| formula | symmetry | case | method | remark | result |
|---|---|---|---|---|---|
| HoHfP4 | P6/mmm | - | ML-r²SCAN | 4f levels left out | estimated band gap 0.0 eV |
| NaPuCd3AgS6 | P63/mmc | - | ML-r²SCAN | - | mh* 1.6 mₑ |
| Al | Fm3̄m | dilute Cu impurity | ML-r²SCAN | - | dissolution energy from the elemental solute -0.1 eV |
| KNa₃Br₄ | P2₁/c | - | ML-r²SCAN+rVV10 | - | ΔHf -1.8 eV/atom |
| melt-quenched amorphous Te₆₂Nb₃₈ | - | - | ML-r²SCAN | a learned potential made the glass | mass density (ρ) 6.0 g/cm³ |
| CrV₂Te₆ | C2/m | - | ML-r²SCAN+rVV10 | - | ΔHf -0.4 eV/atom |
| Zr₆Si₁₁ | Amm2 | (001)-oriented surface | ML-r²SCAN | - | work function Φ 4.5 eV |
| amorphous Ho0.6Zr0.4O1.7 on monolayer WS2 | - | - | ML-r²SCAN with hybrid band edges | a learned potential made the glass; this method failed a lab check; 4f levels left out | electron tunneling barrier 2.7 eV |
| melt-quenched amorphous Lu₆₉Se₂₀La₁₁ | - | - | ML-r²SCAN with HSE06's shift | a learned potential made the glass; this method failed a lab check | estimated optical gap E_opt from Tauc extrapolation 2.5 eV |
| Y₇V₅Ga₂Te₆ | C2/m | - | ML-r²SCAN+rVV10 | - | elastic shear modulus 43 GPa |
| Ba₃AlP₃ | Cmce | (001)-oriented surface | an ML model of the study of adsorption in HSE06 (starting from r²SCAN+rVV10's structures) | - | E_ads(O) from HSE06 0.1 eV |
| NiAs-type IrSb | - | (112̄0)-oriented surface | ML-GGA-PBEsol | - | work function Φ 4.9 eV |
| ZrMnCo4ZnSn | Cmmm | - | ML-r²SCAN | - | estimated band gap 0.0 eV |
| Y₃Bi₃B₃Te₄S₈ | P2₁/m | - | ML-HSE | - | estimated band gap 0.0 eV |
| BaSiAs₂ | I4̄2d | - | ML-HSE | - | εs 17 |
| CaAlF₅ | C2/c | O dopant on a F site (O_F), under the most favorable growth conditions for the defect | ML-r²SCAN with HSE06 band edges | further charges may be stable | formation energy for EF in the middle of the band gap 1.0 eV |
| amorphous SiO2/HfO2 with an oxide layer of 50% Ag and 50% Tl | - | - | ML-r²SCAN | a learned potential made the glass; this method failed a lab check; the HfO2 is largely crystalline | ΔVth -1.01 V |
| CoTe₅ | P3̄m1 | - | ML-r²SCAN+rVV10 | - | elastic shear modulus 19 GPa |
| Zr gate on a-Al₂O₃, with 2 O/nm² at the interface | - | - | ML-r²SCAN | a learned potential made the glass; this method failed a lab check | effective gate work function φm,eff 3.7 eV |
| Ba₇Ca₂Mn₅O₂₀ | C2 | - | ML-HSE06, on the structure from r²SCAN+U | - | ε_inf 4.3 |
| Si0.53125Ge0.46875/Ge on Si0.75Ge0.25(001) | - | - | ML-HSE06 with spin–orbit coupling | this method failed a lab check | valence band offset (Si₀.₅₃₁₂₅Ge₀.₄₆₈₇₅ relative to Ge) -0.6 eV |
| monolayer Bi2Te3 on MoSi2(110) | - | - | ML-r²SCAN+rVV10 | - | ideal work of separation (unrelaxed) 1.1 J m⁻² |
| melt-quenched amorphous Te₃₆Si₃₃Mg₃₁ | - | - | ML-r²SCAN+rVV10 | a learned potential made the glass | Young modulus 43 GPa |
| amorphous Si51Al23Y21N5 oxide | - | - | ML-r²SCAN | a learned potential made the glass | static dielectric constant 8 |